compound	symmetry	theory	estimated direct gap E_g,dir with spin-orbit coupling included [eV]
Ra₂IClF₂	P4mm	ML-HSE06 hybrid DFT	5.31
Lu₂MoO₆	Cmce	ML-GW (G0W0 from r2SCAN)	3.57
NaSbF6	Fm-3m	ML-HSE06 hybrid DFT	7.85
Sr₂YPaP₄	P2/m	ML-r2SCAN+rVV10	0.62
NaYMg2Cd4Te8	P2/c	ML-HSE06 hybrid DFT	1.74
Sc₄SnSe₇	Pmn2₁	ML-r2SCAN+rVV10	1.40
SrHgPO₄	Cmcm	ML-r2SCAN meta-GGA	1.57
TlTaMoO6	Ima2	ML-HSE06 hybrid DFT	4.17